Please note that all values here are machine-learned estimates of the indicated method's results, not actual calculations or measurements. Some random noise has been added.

Note that the ML-estimated HSE06 pair binding strength (energy by which the neutral pair lies below its separate neutral constituents) for SiGe containing Sc occupying one Si site and the Cr_i defect as nearest neighbours is 1.4 eV.
Turning to the nearest-neighbour pair of Ba at a site normally held by Si and Fe on the Si sublattice in silicon, the ML-estimated HSE06 neutral binding energy (referenced to the two isolated neutral defects, positive if pairing is favoured) amounts to 2.19 eV.
Evaluating the binding energy for a complex of Pt at a site normally held by Y and the Ba-on-Y substitution at nearest-neighbour separation in Y2O3 (remark: all defects neutral) with ML-estimated HSE06 gives 0.8 eV.
The relaxed interfacial work of separation obtained with ML-estimated r2SCAN for TaSi2(0001) (C40 structure) covered first with an amount of N equivalent to 0.15 ML and then with Cu(111) (remark: not checked against measurements) is about 2.2 J/m².
Our ML-estimated HSE06 estimate of the defect-pair binding energy (all species neutral, positive for attraction) for a defect pair in wurtzite ZnO with a single Sc interstitial next to an interstitial Au atom is 1.66 eV.
With ML-estimated r2SCAN, the relaxed work of separation (cost per unit area of detaching the film, with the impurity on the more favourable face) for the Mg(0001)-on-Sc2O3(110) (bixbyite structure) interface carrying F at 5.9 atoms per nm² (remark: not checked against measurements) is 0.8 J/m2.
For the Sb_As substitutional defect as a nearest neighbour of the Al monovacancy in zinc-blende AlAs, the ML-estimated HSE06 defect-pair binding energy (all species neutral, positive for attraction) is 1.1 eV.
Based on ML-estimated r2SCAN+rVV10, the relaxed work of separation for a layer of AgMg(110) on a substrate of bixbyite-type In2O3(110) with N impurities at 6.2e14 cm⁻² sandwiched between them (remark: this method failed a lab check: a work of adhesion's change between two substrates) is estimated at 1.1 J/m².
Applied to substitutional C on the Si site located at the Si(001)/NbGe2 boundary (remark: an idealized interface), ML-estimated r2SCAN gives the segregation energy per atom (most stable interface position minus a position inside the semiconductor) as -0.9 eV.
Entry for the complex formed when one N atom in an interstitial position joins a monovacancy with four Zn substituted in its first shell in Si: ML-estimated HSE06 trapping energy (energy released when the neutral cluster binds one more neutral interstitial) = 1.8 eV.
[ML-estimated r2SCAN] The relaxed work of separation for Au(111)/rhombohedral oxyfluoride-type YOF(0001) with a sheet density of 6.0e14 O atoms per cm² between film and substrate (remark: not checked against measurements) is 0.23 J/m2.
At the ML-estimated HSE06 level, the defect-pair binding energy for substitutional N next to a single Nb interstitial in silicon (remark: all defects neutral) is about 1.9 eV.
ML-estimated HSE06 puts the pair stabilization energy (energy saved by combining two neutral defects into a neutral complex) for the nearest-neighbour pair of Bi at a site normally held by F and the vanadium-on-Ca substitution in fluorite CaF2 at 5.4 eV.
When a dopant-vacancy complex of composition Sn4V in Si after capturing C at an interstitial site is treated with ML-estimated HSE06, the trapping energy (energy released when the neutral cluster binds one more neutral interstitial) is 4.0 eV.
